# Properties predicted by machine learning for known or invented materials (not simulated directly)

ML-HSE06 with spin–orbit coupling run on In0.5Ga0.5As/Al0.875Ga0.125As0.1875Sb0.8125 on InP(001) (remark: this method failed a lab check) finished: hole barrier from the first layer into the second = -0.34 eV
ML-DFT (r2SCAN) run on triclinic C9H7Cl2NO(11-1) (P-1, no. 2), from the bulk band edges finished: ionization energy = 5.73 eV
ML-hybrid DFT (HSE06) run on K10Na6Se3S9 (P4mm), (105) surface, from the bulk band edges finished: ionization energy = 3.66 eV
ML-DFT (r2SCAN) run on tetragonal ordered AlReSi0.25Ge0.75 (I4mm, no. 107) finished: static dielectric constant = 39.6
ML-r2SCAN+rVV10 run on Al(OH)2I·2H2O (C2/c), (100) surface, from the bulk band edges finished: ionization energy = 6.07 eV
ML-DFT (r2SCAN) run on cubic Sc2HgS4(310) (Fd-3m, no. 227) finished: surface energy = 0.63 J/m²
ML-hybrid DFT (HSE06) run on tetragonal ordered Mg0.25Zn0.75Se (P-4m2, no. 115) finished: electronic permittivity = 5.52
ML-r2SCAN+U on a learned potential's paths run on rhombohedral MoPdF6 (R-3, no. 148), F vacancy migration, ion charge: -1, path: the easiest finished: migration barrier = 0.58 eV
ML-hybrid DFT (HSE06) run on orthorhombic Sr2La2CoFeTe8 (Cmm2, no. 35) finished: estimated band gap = 0.08 eV
ML-r2SCAN+rVV10, averaged at 300 K run on triclinic GaScAs2O8 (P-1, no. 2) finished: mean hole mass = 2.97 mₑ
ML-DFT (r2SCAN) run on Hf5Ga3 on ZnS(110) finished: interface energy = -0.29 J/m²
ML-DFT (r2SCAN) run on orthorhombic SmHo3Cl3O4F (Pnma, no. 62) finished: electronic permittivity by r2SCAN = 3.64
ML-r2SCAN+D3 run on amorphous Ge49Sb15Se36 (at.%) (remark: a learned potential made the glass) finished: formation energy = -0.06 eV/atom
ML-DFT (r2SCAN) run on tetragonal La2RhGe3In4 (P-4m2, no. 115) finished: estimated band gap = 0.00 eV
ML-DFT (r2SCAN) run on triclinic ordered Ba0.75Ca0.25MoO4 (P1, no. 1) finished: shear modulus = 24.9 GPa
ML-HSE06 with spin–orbit coupling run on ZnCdSe (Zn content 18.75%)/InAlAs (In content 43.75%) interface on Zn0.125Cd0.875Se(001) (remark: this method failed a lab check) finished: hole barrier from the first layer into the second = -0.65 eV